Surrogate-model predictions

ML-HSE06 predicts that a Cu interstitial defect neighboring a Ni interstitial defect in bixbyite In2O3 (space group Ia-3, no. 206) (remark: shallow levels aren't counted) has a transition level above valence band (+4/+3) of 0.74 eV.
surrogate HSE06 predicts that Cr incorporated on the C sublattice neighboring Ti incorporated on the C sublattice in 3C-SiC (space group F-43m, no. 216) has a binding energy (positive if they attract) (Cr_C(+2) + Ti_C(0) → Cr_C–Ti_C(+2)) of 0.51 eV.
ML-HSE06 predicts that C on Se's site next to O on Se's site in 2H-WSe2 (space group P63/mmc) (remark: shallow levels aren't counted) has a transition level below conduction band (-1/-2) of 0.22 eV.
ML-estimated HSE06 predicts that Ga incorporated on the In sublattice neighboring Se incorporated on the P sublattice in ZB InP has a binding energy (positive if they attract) (Ga_In(0) + Se_P(+1) → Ga_In–Se_P(+1)) of -0.01 eV.